Properties predicted by machine learning for possibly hypothetical materials (not first-principles results):

- Sr₉In₄Ga₂As₁₂ (#15), point defect V_As: ML-DD-RSH-CAM (remark: further charges may be stable) (0/1+) CTL above the VBM 0.87 eV
- BeSiAs2 (I-42d), As vacancy: ML-hybrid DFT (HSE06) (remark: further charges may be stable) (0/1+) CTL above the VBM 0.67 eV
- gallium(III) telluride (#203), point defect Cl_Te: ML-r2SCAN+rVV10 with HSE06 band edges (remark: further charges may be stable) (0/1+) CTL above the VBM 0.84 eV
- calcium fluoride (#225), point defect Li_Ca: ML-r2SCAN with HSE06 band edges (remark: further charges may be stable) (0/1+) CTL above the VBM 1.07 eV